## amorphous Se$_{0.7}$Al$_{0.3}$
ML-r2SCAN+D3 results
remark: a learned potential made the glass
ΔE$_{form}$: -0.60 eV per atom

## ordered Mg$_{0.5}$Zn$_{0.5}$Mo (Pmma)
ML-r2SCAN results
E$_{form}$: 0.00 eV per atom

## YSn$_{3}$ on top of c-BN (110)
ML-r2SCAN with HSE06 band edges results
remark: this method failed a lab check
Schottky barrier to the conduction band: 2.32 eV

## SnGeO2 (Cmcm)
ML-HSE06 results
optical dielectric constant: 6.31

## Si$_{1-x}$Ge$_{x}$ (x = 0.5625)/GaAs$_{1-x}$Sb$_{x}$ (x = 0.5625) heterojunction on a (110) InP substrate
ML-HSE06 + SOC results
remark: this method failed a lab check
VBM of Si$_{0.4375}$Ge$_{0.5625}$ relative to GaAs$_{0.4375}$Sb$_{0.5625}$: -0.03 eV

## TaO$_{5}$P(010) surface (P2$_{1}$2$_{1}$2$_{1}$)
ML-r2SCAN results
surface energy per unit area: 1.17 J/m^2

## Ni$_{24}$Cu$_{3}$Al$_{12}$MnSc$_{2}$ (P1)
ML-HSE06 results
predicted energy band gap: 0.00 eV

## Bi on top of ZnO (10$\bar{1}$0)
ML-r2SCAN results
interface energy: 1.00 J/m^2

## VNaO$_{2}$F$_{2}$ (P2$_{1}$), interstitial Li atom
ML-HSE06 results
remark: further charges may be stable
E(+/0) - E$_{VBM}$: 2.76 eV

## Ga$_{8}$NiCo (I4/mmm)
ML-r2SCAN results
predicted energy band gap: 0.00 eV

## Ac$_{3}$CeNa$_{4}$S$_{8}$ (R$\bar{3}$m)
ML-r2SCAN results
m$_{e}$*: 10.4 m₀

## WO$_{2}$ (100) [P4$_{2}$/mnm] covered by GeSe (001)
ML-r2SCAN+rVV10 results
remark: this method failed a lab check
ideal work of separation (W$_{sep}$): 0.37 J/m^2

## UMgS$_{4}$ (I$\bar{4}$)
ML-HSE06 results
predicted energy band gap: 1.60 eV

## Co$_{21}$Mn$_{8}$Y$_{21}$B$_{4}$ (R$\bar{3}$m)
ML-r2SCAN results
predicted energy band gap: 0.00 eV

## ordered In$_{0.75}$Al$_{0.25}$As (P$\bar{4}$3m), Pd substituting for Al
an ML model of the study of a defect (r2SCAN+rVV10, against HSE06's band edges) results
remark: further charges may be stable
E$_{f}$(defect) at E$_{F}$ = (E$_{V}$ + E$_{C}$)/2 for the most favorable chemical potentials: 2.20 eV

## ZrW$_{2}$ on top of Si (110)
ML-r2SCAN with HSE06 band edges results
remark: this method failed a lab check
Schottky barrier to the conduction band: 0.35 eV

## InBi₂AlS₆ (C2/c, no. 15)
ML-r2SCAN results
m$_{e}$*: 0.59 m₀

## Ir$_{3}$Rh in contact with a-ZrO$_{2}$
ML-r2SCAN results
remark: a learned potential made the glass
rigid work of separation: 1.84 J/m^2

## SrMg (100)/SrSe (100) Schottky contact
ML-r2SCAN+rVV10 with HSE06 band edges results
remark: this method failed a lab check
Schottky barrier to the conduction band: 0.41 eV

## IrRuO$_{5}$ (Cmc2$_{1}$)
ML-r2SCAN+rVV10 results
B$_{0}$: 154 GPa

## low-temperature clinopyroxene VLiSi$_{2}$O$_{6}$(101) surface
ML-r2SCAN results
IP: 4.54 eV

## Pt$_{3}$Sn (111)–antimonene monolayer interface
ML-r2SCAN+rVV10 results
unrelaxed W$_{sep}$: 1.66 J/m^2

## Hg$_{2}$Sr$_{3}$H$_{10}$O$_{10}$ (C2/c)
ML-HSE06 results
optical dielectric constant: 2.97

## Fm-3m NdN(100) on P42/mmc PtS(100), fit 2
ML-r2SCAN+rVV10 with HSE06 band edges results
remark: 4f levels left out
VBM of NdN relative to PtS: 0.10 eV

## amorphous Zn$_{0.51}$In$_{0.29}$Al$_{0.2}$O$_{1.245}$
ML-r2SCAN+rVV10 results
remark: a learned potential made the glass
Young's modulus E: 102 GPa

## Ti$_{4}$NiSr$_{2}$Ge$_{3}$ (Pmmm)
ML-HSE06 results
predicted energy band gap: 0.00 eV

## TiPt$_{3}$ on top of Si (110), with Hf segregation
ML-r2SCAN with HSE06 band edges results
remark: this method failed a lab check
Schottky barrier to the conduction band: 0.59 eV

## YLi3 (P63/mmc), (10-10) surface
ML-r2SCAN results
work function φ: 3.07 eV

## Hg$_{4}$Re$_{4}$Zr$_{18}$AsP (R3m)
ML-r2SCAN results
room-temperature resistivity: 194 uOhm cm

## Zn$_{2}$Sb$_{2}$O$_{7}$ (C2/m)
ML-r2SCAN results
m$_{e}$*: 0.268 m₀

## Sr$_{3}$OS$_{2}$ (C2/c)
ML-r2SCAN results
E$_{form}$: -2.54 eV per atom

## SnMn$_{4}$O (C2/c)
ML-r2SCAN results
free-carrier plasma frequency: 2.25 eV